ML-r2SCAN gives Na₂SrZn₂O₄ in C2/m, No. 12 an electron effective mass m* of 0.4 m_e.
ML-r2SCAN gives Rb₃In₃Ta₂S₈ in C2, No. 5 an electron effective mass m* of 2.1 m_e.
ML-r2SCAN predicts that CaLaAsS in R3m has an electron effective mass m* of 0.4 m_e.
ML-r2SCAN+rVV10 predicts that UTe4Br5 in P-1 has an electron effective mass m* of 7 m_e.
ML-r2SCAN gives ScGa₂Sn₂BiO₈ in Pnma, No. 62 an electron effective mass m* of 0.7 m_e.
ML-r2SCAN predicts that CsZnSb in F4̄3m, No. 216 has an electron effective mass m* of 0.17 m_e.
ML-r2SCAN+rVV10 predicts that Fr₃IBr₂ in P3̄m1, No. 164 has an electron effective mass m* of 0.3 m_e.
ML-r2SCAN gives BaCoOS in Cmcm, No. 63 an electron effective mass m* of 2.3 m_e.
ML-r2SCAN, without spin-orbit coupling, over all directions predicts that ZnInBSe₂S₂ in P3̄, No. 147 has an electron effective mass m* of 0.3 m_e.
ML-r2SCAN+rVV10 gives Y₄Ge₂C₂I₅Br₃ in P3̄m1, No. 164 an electron effective mass m* of 0.5 m_e.
ML-r2SCAN predicts that Ga8SiGe3Te4 in I-42d has an electron effective mass m* of 0.12 m_e.
ML-r2SCAN gives Bi₂TlO₄F in C2/m, No. 12 an electron effective mass m* of 0.5 m_e.
ML-r2SCAN+U gives Ba4Ti8B3AsO25 in P42/mnm an electron effective mass m* of 4 m_e.
ML-r2SCAN+rVV10 predicts that C₅I₉Br₂N₃ in I4̄2m, No. 121 has an electron effective mass m* of 2.4 m_e.
ML-r2SCAN gives NpTeO₆ in R3̄, No. 148 an electron effective mass m* of 1.4 m_e.
ML-r2SCAN predicts that Zn2B6Sb3As3Se2 in R3m has an electron effective mass m* of 0.3 m_e.
ML-r2SCAN gives Ca₉Cd₃At₈Se₈O₂₄ in P1̄, No. 2 an electron effective mass m* of 1.4 m_e.
ML-r2SCAN gives CaPuBiF9 in P321 an electron effective mass m* of 47 m_e.
ML-r2SCAN predicts that Ca3H5F in Cmcm has an electron effective mass m* of 0.8 m_e.
ML-r2SCAN+U predicts that Zr₅Cr₆Bi₅Se₄O₄₀ in P1, No. 1 has an electron effective mass m* of 6 m_e.
ML-r2SCAN, without spin-orbit coupling, over all directions gives CsHf₂(AsO₄)₃ in R3̄c, No. 167 an electron effective mass m* of 0.5 m_e.
ML-r2SCAN predicts that NbV₄CrPdO₁₄ in P4₂nm, No. 102 has an electron effective mass m* of 4 m_e.
ML-r2SCAN predicts that FrLa(BH4)4 in I41/a has an electron effective mass m* of 9 m_e.
ML-r2SCAN gives La2BiSbO4Se2 in Amm2 an electron effective mass m* of 0.5 m_e.
ML-r2SCAN gives K₂PbU₃O₁₂ in R3̄m, No. 166 an electron effective mass m* of 9 m_e.
ML-r2SCAN gives BiTiSbO6 in P-31c an electron effective mass m* of 0.8 m_e.
ML-r2SCAN+U+rVV10 predicts that Al₂Ga₃H₂₀C₁₅O₂₅ in R3, No. 146 has an electron effective mass m* of 14 m_e.
ML-r2SCAN gives CaLaGa3OS6 in P21 an electron effective mass m* of 0.6 m_e.
ML-r2SCAN+rVV10 gives MgTiSnO₂(AsO₄)₂ in P1̄, No. 2 an electron effective mass m* of 4 m_e.
ML-r2SCAN predicts that CeMnSbO in P4̄m2, No. 115 has an electron effective mass m* of 4 m_e.
ML-r2SCAN gives KCd(HTeO₄)(TeO₄)·2H₂O in P1, No. 1 an electron effective mass m* of 0.6 m_e.
ML-r2SCAN+rVV10 gives ordered RbBr₀.₂Cl₀.₈ in I4/m, No. 87 an electron effective mass m* of 0.4 m_e.